Surrogate-model predictions

| compound | symmetry | case | method | migration barrier [eV] |
|---|---|---|---|---|
| rock salt titanium monocarbide | Fm-3m | Ti-vacancy-assisted migration of Ti-site Mg | surrogate r2SCAN | 5.2 |